Estimated by a model fitted to DFT

With ML-estimated r2SCAN+rVV10, we obtain for Fd-3m ZrMo2(100) on Pm-3m ScPd3(100) a separation work of 4.19 J/m2.
With ML-estimated r2SCAN+rVV10, we obtain for the cubic ZnAl2O4 (110)/orthorhombic SrZrO3 (001) interface a separation work of 2.84 J/m2.
With ML-estimated r2SCAN+rVV10, we obtain for the hexagonal Dy (0001)/B2 NdCd (111) interface a separation work of 2.15 J/m2.
Calculations on the tetragonal Ti3Ge (110)/tetragonal Ti5Te4 (100) interface with ML-estimated r2SCAN+rVV10 yield a separation work of 1.39 J/m2.
With ML-estimated r2SCAN+rVV10, we obtain for Pd (111) in contact with quartz-type GeO2 (0001) (remark: this method failed a lab check: a work of adhesion's change between two substrates) an ideal work of separation (W_sep) of 0.59 J/m2.
Calculations on the orthorhombic Hf3AlN (010)/cubic RbCl (110) interface with ML-estimated r2SCAN+rVV10 (remark: this method failed a lab check: work of separation) yield a separation work of 0.77 J/m2.
With ML-estimated r2SCAN+rVV10, we obtain for the cubic TiC (100)/TaN (11-20) [P-62m] interface a separation work of 1.56 J/m2.
Calculations on the cubic Nb3Pt (110)/body-centered cubic Mo (110) interface with ML-estimated r2SCAN+rVV10 yield a separation work of 4.82 J/m2.
With ML-estimated r2SCAN+rVV10, we obtain for the monoclinic Ir4Si5 (001)/orthorhombic SiSe2 (010) interface (remark: this method failed a lab check: work of separation) a separation work of 0.53 J/m2.
With ML-estimated r2SCAN+rVV10, we obtain for the CsCl-type ErMg (111)/cubic RhSi (110) interface a separation work of 3.31 J/m2.
Calculations on the stannite-type Cu2CdSnTe4 (001)/cubic GaSb (110) interface with ML-estimated r2SCAN+rVV10 yield a separation work of 0.36 J/m2.
With ML-estimated r2SCAN+rVV10, we obtain for the body-centered cubic Na (111)/hexagonal AuSn (0001) interface a separation work of 1.81 J/m2.
Calculations on I4/m Nb4N5(001) on P21/c Ag2SiS3(001) with ML-estimated r2SCAN+rVV10 (remark: this method failed a lab check: work of separation) yield a separation work of 0.91 J/m2.
With ML-estimated r2SCAN+rVV10, we obtain for the hexagonal SrIn2P2 (0001)/tetragonal SrWO4 (101) interface a separation work of 0.63 J/m2.
Calculations on the hexagonal AuSn (10-10)/trigonal Er2O2Se (0001) interface with ML-estimated r2SCAN+rVV10 (remark: this method failed a lab check: work of separation) yield a separation work of 0.6 J/m2.
With ML-estimated r2SCAN+rVV10, we obtain for the orthorhombic ScSi (010)/orthorhombic InS (100) interface (remark: this method failed a lab check: work of separation) a separation work of 1.49 J/m2.
With ML-estimated r2SCAN+rVV10, we obtain for W(110) on Li-ended LiAlO2(101) (γ-LiAlO2 structure) (remark: this method failed a lab check: a work of adhesion's change between two substrates) an ideal work of separation (W_sep) of 0.92 J/m2.
With ML-estimated r2SCAN+rVV10, we obtain for the NaCl-type ThP (100)/cubic IrP3 (100) interface (remark: this method failed a lab check: work of separation) a separation work of 2.06 J/m2.
Calculations on the cubic spinel ZnAl2S4 (111)/cubic HgF2 (111) interface with ML-estimated r2SCAN+rVV10 yield a separation work of 1.47 J/m2.
With ML-estimated r2SCAN+rVV10, we obtain for Im-3m Mo(100) on I4/m Ta4N5(001) a separation work of 5.53 J/m2.
Calculations on Fm-3m Tl2PtCl6(100) on Pn-3m SiC2N4(100) with ML-estimated r2SCAN+rVV10 yield a separation work of 0.83 J/m2.
Calculations on the cubic MgSe2 (110)/cubic Mg2Sn (110) interface with ML-estimated r2SCAN+rVV10 yield a separation work of 1.57 J/m2.
With ML-estimated r2SCAN+rVV10, we obtain for the CrSi2-type TaGe2 (10-11)/orthorhombic HfSi2 (010) interface a separation work of 3.19 J/m2.
Calculations on the hexagonal TaB2 (10-12)/cubic CuCl (110) interface with ML-estimated r2SCAN+rVV10 (remark: this method failed a lab check: work of separation) yield a separation work of 2.03 J/m2.